Surrogate-model predictions for materials that may not exist (not first-principles results).

ML-r²SCAN run on PbNb2O6 (Pbcn) finished: ΔEf = -2.6 eV per atom